| Formula | Symmetry | System | Theory | Remark | Result |
|---|---|---|---|---|---|
| glassy Al<sub>2</sub>O<sub>3</sub>–La<sub>2</sub>O<sub>3</sub> (52 mol% Al<sub>2</sub>O<sub>3</sub>, 48 mol% La<sub>2</sub>O<sub>3</sub>) | - | - | ML-r²SCAN+rVV10 | a learned potential made the glass | E<sub>form</sub> -3.50 eV/atom |
| Cu23PdSn4O32 | Cmmm | - | ML-r²SCANh | - | ΔE<sub>f</sub> -0.96 eV/atom |
| glassy (SiO<sub>2</sub>)<sub>0.518</sub>(TiO<sub>2</sub>)<sub>0.446</sub>(Y<sub>2</sub>O<sub>3</sub>)<sub>0.036</sub> | - | - | ML-r2SCAN | a learned potential made the glass | estimated band gap including tail states 3.19 eV |
| Sc<sub>4</sub>NbZn<sub>3</sub> | P4/mmm, #123 | (104) surface | ML-r2SCAN | - | E<sub>vac</sub> − E<sub>F</sub> 3.84 eV |
| K(110) on VSi2(11−21) (C40 structure) | - | - | ML-r²SCAN+rVV10 | this method failed a lab check | separation work 0.93 J/m^2 |
| Fe<sub>2</sub>CrMg | I4mm, #107 | - | ML-r2SCAN | - | estimated E<sub>g</sub> 0.00 eV |
| CaSr<sub>14</sub>CoO<sub>16</sub> | Pmmm, #47 | - | ML-r²SCAN+U | - | hole eff. mass 8.2 m0 |
| Si | Fd-3m, #227 | Ga<sub>Si</sub> defect, at the chemical potential limit most favorable to the defect | ML-r²SCAN with HSE06 band edges | further charges may be stable | defect formation energy E^f for a mid-gap Fermi level 0.54 eV |
| glassy Si<sub>44</sub>S<sub>56</sub> (at.%) | - | - | ML-r2SCAN | a learned potential made the glass | static k value 5.86 |
| Sc<sub>2</sub>PtRhIn<sub>4</sub> | Amm2, #38 | (010) surface | ML-r2SCAN | - | E<sub>vac</sub> − E<sub>F</sub> 4.12 eV |
| Fe<sub>2</sub>Ni<sub>9</sub>Au | P4/mmm, #123 | (111) surface | ML-RPBE | - | N adsorption energy (RPBE) -0.03 eV |
| Rh(111)/1L HfS<sub>2</sub> | - | - | ML-r²SCAN+rVV10 | - | work of separation without relaxation 1.64 J/m^2 |